According to ML-r²SCAN+rVV10, monoclinic XeF₄(111̄) on a cubic InAs(111)A substrate (remark: this method failed a lab check) has a work of separation of 2.83 J/m².
At the ML-DFT (r2SCAN) level, HfGa3 on AlGaAs2(001) shows an interface energy of 0.84 J/m².